crystal & theory & remark & hole barrier [eV] \\
\hline
orthorhombic Rb$_2$ZnCl$_4$(001) with a hexagonal TaSi$_2$(10$\bar{1}$1) overlayer & ML-r2SCAN+rVV10 with HSE06 band edges & this method failed a lab check & 4.07 \\
tetragonal AgLaOS(102) with a tetragonal ZrH$_2$(101) overlayer & ML-r2SCAN+rVV10 with HSE06 band edges & this method failed a lab check & 1.85 \\
hexagonal CrSi$_2$(10$\bar{1}$0) with a CsCl-type PrCd(100) overlayer & ML-r2SCAN+rVV10 with HSE06 band edges & this method failed a lab check; 4f levels left out & 0.36 \\
palmierite-type Ba$_3$P$_2$O$_8$(01$\bar{1}$5) with a tetragonal MoSi$_2$(001) overlayer & ML-r2SCAN+rVV10 with HSE06 band edges & this method failed a lab check & 4.59 \\
monoclinic As$_2$Te$_3$(201) with an orthorhombic Hf$_3$AlN(010) overlayer & ML-r2SCAN+rVV10 with HSE06 band edges & this method failed a lab check & 0.45 \\
tetragonal LuVO$_4$(110) with an orthorhombic CoB(001) overlayer & ML-r2SCAN+rVV10 with HSE06 band edges & this method failed a lab check & 3.96 \\
Pm-3m Ni3Ge(100) on P63mc MgTe(10-10) & ML-r2SCAN+rVV10 with HSE06 band edges & this method failed a lab check & 1.70 \\
P-62m Pd2Ge(11-21) on P63/mmc MoTe2(0001) & ML-r2SCAN+rVV10 with HSE06 band edges & this method failed a lab check & 0.78 \\
hexagonal Si$_3$N$_4$(10$\bar{1}$0) with a cubic LaH$_2$(110) overlayer & ML-r2SCAN+rVV10 with HSE06 band edges & this method failed a lab check & 2.84 \\
SiO$_2$(100) [P4$_1$2$_1$2] with a B2 HoMg(110) overlayer & ML-r2SCAN+rVV10 with HSE06 band edges & this method failed a lab check; 4f levels left out & 5.40 \\
tetragonal BaHfN$_2$(001) with a tetragonal TiAlN$_2$(110) [rock salt (100)] overlayer & ML-r2SCAN+rVV10 with HSE06 band edges & this method failed a lab check & 1.98 \\
orthorhombic OsAs$_2$(101) with a tetragonal YSi$_2$(001) overlayer & ML-r2SCAN+rVV10 with HSE06 band edges & this method failed a lab check & 0.60 \\
trigonal Pr$_2$O$_2$S(0001) with a β-Mo$_2$N(101) overlayer, fit 4 & ML-r2SCAN+rVV10 with HSE06 band edges & this method failed a lab check; 4f levels left out & 2.90 \\
tetragonal BaTiO$_3$(100) with a B2 HoRh(110) overlayer & ML-r2SCAN+rVV10 with HSE06 band edges & this method failed a lab check; 4f levels left out & 3.22 \\
tetragonal PbClF(001) with a δ-NbN(100) overlayer & ML-r2SCAN+rVV10 with HSE06 band edges & this method failed a lab check & 4.17 \\
rhombohedral Sb$_2$Te$_3$(0001) with a cubic YMg(111) overlayer & ML-r2SCAN+rVV10 with HSE06 band edges & this method failed a lab check & 0.26 \\
SiO$_2$(101) [P4$_1$2$_1$2] with a tetragonal MnAl(001) overlayer & ML-r2SCAN+rVV10 with HSE06 band edges & this method failed a lab check & 4.98 \\
orthorhombic Y$_3$TaO$_7$(110) with a δ-NbN(100) overlayer & ML-r2SCAN+rVV10 with HSE06 band edges & this method failed a lab check & 4.09 \\
trigonal BaMg$_2$As$_2$(10$\bar{1}$1) with a cubic V$_3$Sb(110) overlayer & ML-r2SCAN+rVV10 with HSE06 band edges & this method failed a lab check & 1.39 \\
cubic Si(111) with an orthorhombic V$_3$B$_4$(001) overlayer & ML-r2SCAN+rVV10 with HSE06 band edges & this method failed a lab check & 0.61 \\
β-Mg$_2$V$_2$O$_7$(001) with a rhombohedral PdCoO$_2$(01$\bar{1}$2) overlayer & ML-r2SCAN+rVV10 with HSE06 band edges & this method failed a lab check & 3.47 \\
orthorhombic InBr(010) with a hexagonal AuSn(10$\bar{1}$0) overlayer & ML-r2SCAN+rVV10 with HSE06 band edges & this method failed a lab check & 0.57 \\
rhombohedral BaTiO$_3$(11$\bar{2}$0) with a body-centered tetragonal In(101) overlayer & ML-r2SCAN+rVV10 with HSE06 band edges & this method failed a lab check & 3.43 \\
rutile CoF$_2$(110) with a cubic CoAl(110) overlayer & ML-r2SCAN+rVV10 with HSE06 band edges & this method failed a lab check & 2.35 \\
hexagonal BeO(11$\bar{2}$0) with a fcc Au(111) overlayer & ML-r2SCAN+rVV10 with HSE06 band edges & this method failed a lab check & 4.03 \\
cubic C(111) with a hexagonal V$_2$AlC(0001) overlayer, fit 4 & ML-r2SCAN+rVV10 with HSE06 band edges & this method failed a lab check & 1.04 \\
zinc-blende ZnTe(110) with a tetragonal NbAs(001) overlayer & ML-r2SCAN+rVV10 with HSE06 band edges & this method failed a lab check & 1.00 \\
hexagonal SrIn$_2$P$_2$(0001) with a δ-NbN(100) overlayer & ML-r2SCAN+rVV10 with HSE06 band edges & this method failed a lab check & 0.08 \\
Fm-3m Rh(111) on Fm-3m BaO(100) & ML-r2SCAN+rVV10 with HSE06 band edges & this method failed a lab check & 1.81 \\
I4/mcm Pt3Ge(112) on Pmc21 AlGaN2(100) [wurtzite (11-20)] & ML-r2SCAN+rVV10 with HSE06 band edges & this method failed a lab check & 2.04 \\
Im-3m Cr(100) on Cmcm InI(010) & ML-r2SCAN+rVV10 with HSE06 band edges & this method failed a lab check & 0.89 \\
hexagonal SrAs(10$\bar{1}$0) with a tetragonal MoO$_2$(100) overlayer & ML-r2SCAN+rVV10 with HSE06 band edges & this method failed a lab check & 0.35 \\